Estimates for ideal, clean interfaces

According to ML-estimated r²SCAN+rVV10, the P6_3/mmc Sr(0001)/P6_3/mmc Tm(10-11) interface has a W_sep of 1.41 J/m². At the ML-estimated r²SCAN+rVV10 level, F-43m AlAs(110) on Pna21 ZnGeN2(010) shows a W_sep of 1.66 J/m². According to ML-estimated r²SCAN+rVV10, the Cmcm La3TaO7(100)/I-4 Cu2ZnSnS4(001) interface has a W_sep of 1.78 J/m². At the ML-estimated r²SCAN+rVV10 level, the R-3m RbDyO2(10-14)/Fm-3m CeO2(111) interface shows a W_sep of 0.97 J/m². At the ML-estimated r²SCAN+rVV10 level, the R-3c Ni3C(10-14)/P6_3/mmc Ti2GaN(0001) interface shows a W_sep of 5.39 J/m². At the ML-estimated r²SCAN+rVV10 level, the Fm-3m NdSb(100)/R-3m TlBiTe2(10-14) interface (remark: this method failed a lab check: work of separation) shows a W_sep of 0.92 J/m². At the ML-estimated r²SCAN+rVV10 level, the I-42m Cu2ZnGeSe4(001)/P4/nmm WO3(001) interface shows a W_sep of 0.54 J/m². According to ML-estimated r²SCAN+rVV10, Im-3m Na(110) on Pnma Sr3GeO(100) (remark: this method failed a lab check: work of separation) has a W_sep of 0.43 J/m². At the ML-estimated r²SCAN+rVV10 level, the P4_2/mnm SnO2(101)/P6_3/m Si3N4(10-10) interface shows a W_sep of 2.03 J/m². According to ML-estimated r²SCAN+rVV10, the P6_3/mmc Pt2B(0001)/Fm-3m BaTe(100) interface (remark: this method failed a lab check: work of separation) has a W_sep of 1.45 J/m². According to ML-estimated r²SCAN+rVV10, the Pm-3m Sr3SnO(110)/I4/mmm Ba2HfS4(110) interface (remark: this method failed a lab check: work of separation) has a W_sep of 0.86 J/m². According to ML-estimated r²SCAN+rVV10, the P6_3/mmc AlTi4N3(0001)/P4_2/mnm MoO2(001) interface has a W_sep of 4.15 J/m². At the ML-estimated r²SCAN+rVV10 level, F-43m NbRuSb(110) on F-43m InAs(110) shows a W_sep of 2.09 J/m². According to ML-estimated r²SCAN+rVV10, the P-62m SrP(10-10)/Cmc2_1 BaZnF4(010) interface has a W_sep of 0.94 J/m². At the ML-estimated r²SCAN+rVV10 level, Pm-3m TbHg(110) on Cmcm NiB(010) shows a W_sep of 2.82 J/m². According to ML-estimated r²SCAN+rVV10, the C2/c YNbO4(010)/P-3m1 La2O3(0001) interface has a W_sep of 1.25 J/m².